Surrogate-model predictions

compound	case	functional	remark	result
alpha-GaN	Cl at an interstitial site and the Al_Ga substitutional defect side by side	estimated HSE06	shallow levels aren't counted	+1/0 ionization level above the VBM 2.37 eV
4H-SiC	Ga on Si's site next to Zn on C's site	ML-HSE06	-	binding energy in the neutral charge state 1.59 eV